{"formula": "a-Ba0.59Al0.41O1.2", "xc": "ML-r2SCAN with HSE06's shift", "remark": "a learned potential made the glass; this method failed a lab check", "predicted Tauc band gap [eV]": 4.58}